ML-DFT-r2SCAN gives FeGe13PSi17 (space group Pm) a states at the Fermi level of 0.074 per eV per atom.
ML-DFT-r2SCAN predicts that La2Sn3Bi5 (space group Cmmm) has a states at the Fermi level of 0.567 per eV per atom.
ML-DFT-r2SCAN gives Cu10Ni3S17Si4 (space group P-42m) a states at the Fermi level of 0.202 per eV per atom.
ML-DFT-r2SCAN gives YZn2Ge2 (yttrium zinc germanide) (space group P4/nmm) a states at the Fermi level of 0.221 per eV per atom.